Q: What does ML-r2SCANh give for Cu2MgGeSe4 (I-4) (remark: without LO-TO splitting)?
A: The highest zone-center phonon is 300 cm-1.

Task: estimate the ML-HSE06 result for silver phosphate (Pmn21).
Answer: predicted band gap 1.85 eV